| compound | space group | theory | birefringence at 589 nm |
|---|---|---|---|
| Se8H6FNO | P2_1, monoclinic | ML-r2SCAN+rVV10 shifted to the HSE06 gap | 0.46 |
| Rb2Mn(SO4)Br3 | P2_1/c, monoclinic | ML-r2SCAN+U shifted to the HSE06 gap | 0.164 |
| RbCuTlCl6 | C2 | ML-r2SCAN+rVV10 shifted to the HSE06 gap | 0.123 |
| RbTlHgI4 | P2_1/m, monoclinic | ML-r2SCAN+rVV10 shifted to the HSE06 gap | 0.163 |
| LaPO4 | I4_1/a, tetragonal | ML-r2SCAN shifted to the HSE06 gap | 0.0175 |
| BaSrMn2F8 | P-42m, tetragonal | ML-r2SCAN+U shifted to the HSE06 gap | 0.0049 |
| K2HoWO4(AsO4) | Ibca, orthorhombic | ML-r2SCAN shifted to the HSE06 gap | 0.039 |
| SrAgYSe3 | Pnma, orthorhombic | ML-r2SCAN shifted to the HSE06 gap | 0.060 |
| Bi24Sb2O41 | P222, orthorhombic | ML-r2SCAN shifted to the HSE06 gap | 0.036 |
| LiYSiO4 | Pnma, orthorhombic | ML-r2SCAN shifted to the HSE06 gap | 0.0230 |
| Ba2AlMoO6 | I4/mmm, tetragonal | ML-r2SCAN+U shifted to the HSE06 gap | 0.139 |
| Si5O2N2 | P2_1, monoclinic | ML-r2SCAN shifted to the HSE06 gap | 0.31 |
| KNa2TlI4 | P2/m, monoclinic | ML-r2SCAN+rVV10 shifted to the HSE06 gap | 0.040 |
| BiBrCl2 | P21/m | ML-r2SCAN+rVV10 shifted to the HSE06 gap | 0.179 |
| FeAs2SeO8 | P2_1/c, monoclinic | ML-r2SCAN+U shifted to the HSE06 gap | 0.091 |
| CaInMgCl6 | C2, monoclinic | ML-r2SCAN+U+rVV10 shifted to the HSE06 gap | 0.089 |
| Rb3CuF6 | R-3m, rhombohedral | ML-r2SCAN shifted to the HSE06 gap | 0.0047 |
| AlOI | C2/m, monoclinic | ML-r2SCAN+rVV10 shifted to the HSE06 gap | 0.143 |
| H15C21N4OF5 | R-3 | ML-r2SCAN+rVV10 shifted to the HSE06 gap | 0.26 |
| PbCaFe(PO4)2 | P-1, triclinic | ML-r2SCAN+U shifted to the HSE06 gap | 0.0226 |
| ScNaOS | R-3m, rhombohedral | ML-r2SCAN shifted to the HSE06 gap | 0.132 |
| Sr3Sc4O9 | R-3m | ML-r2SCAN shifted to the HSE06 gap | 0.057 |
| Zr2TiN4 | Pnma | ML-r2SCAN shifted to the HSE06 gap | 0.229 |
| LiBi2OsO6 | P2_1/c, monoclinic | ML-r2SCAN shifted to the HSE06 gap | 0.52 |
| FrNbN2 | I-42d, tetragonal | ML-r2SCAN shifted to the HSE06 gap | 0.0126 |
| CaMnO2Br | Cmcm, orthorhombic | ML-r2SCAN+U+rVV10 shifted to the HSE06 gap | 0.202 |
| Mg3Al2N4 | C2/m | ML-r2SCAN shifted to the HSE06 gap | 0.098 |
| Sr4SbAsAt2 | P2/m, monoclinic | ML-r2SCAN+rVV10 shifted to the HSE06 gap | 0.115 |
| TlAuCl6 | P-1, triclinic | ML-r2SCAN+rVV10 shifted to the HSE06 gap | 0.34 |
| Cs2RbGe2Br7 | C2/m, monoclinic | ML-r2SCAN+rVV10 shifted to the HSE06 gap | 0.35 |
| CsRbAu2ZrTe4 | P2, monoclinic | ML-r2SCAN+rVV10 shifted to the HSE06 gap | 0.29 |
| Na2CeScSe4 | P2/m | ML-r2SCAN+rVV10 shifted to the HSE06 gap | 0.207 |